Values estimated by a neural network for materials that may not exist (not calculations)

Formula & Theory & Free energy of grain boundary segregation [eV] \\
\hline
palladium containing dissolved hydrogen at 400 kelvin & ML-r2SCAN meta-GGA & -0.15 \\